# Properties predicted by machine learning for possibly hypothetical materials (not calculations)

[ML-DFT (r2SCAN)] CuZn2 (P4/mmm): interband ε2 (1.25 eV) = 3.48
[ML-DFT (r2SCAN)] PaSc3Ru3 (R3m): interband ε2 (1.25 eV) = 30.7
[ML-DFT (r2SCAN)] AuZr8Bi2 (C2/m): interband ε2 (1.25 eV) = 33.2
[ML-DFT (r2SCAN)] CaAgAu2Ga (I-4m2): interband ε2 (1.25 eV) = 27.3